crystalline NbPt gate on ZrO2; ML-DFT-r2SCAN (remark: a learned potential made the glass); unrelaxed interfacial separation energy per unit area 3.64 J/m²
MgCu gate on ZrO2; ML-DFT-r2SCAN (remark: a learned potential made the glass); unrelaxed interfacial separation energy per unit area 1.97 J/m²
crystalline HfWN2 gate on HfO2; ML-DFT-r2SCAN (remark: a learned potential made the glass); unrelaxed interfacial separation energy per unit area 1.46 J/m²
crystalline MoWC2 on amorphous ZrO2; ML-DFT-r2SCAN (remark: a learned potential made the glass); unrelaxed interfacial separation energy per unit area 1.54 J/m²
crystalline Pt3Pd gate on ZrO2; ML-DFT-r2SCAN (remark: a learned potential made the glass); unrelaxed interfacial separation energy per unit area 1.29 J/m²
Hf3W on amorphous ZrO2; ML-DFT-r2SCAN (remark: a learned potential made the glass); unrelaxed interfacial separation energy per unit area 4.31 J/m²
PdTi gate on Al2O3; ML-DFT-r2SCAN (remark: a learned potential made the glass); unrelaxed interfacial separation energy per unit area 2.48 J/m²
crystalline Lu gate on HfSiO4, with 2 interfacial O atoms per nm²; ML-DFT-r2SCAN (remark: a learned potential made the glass); unrelaxed interfacial separation energy per unit area 3.89 J/m²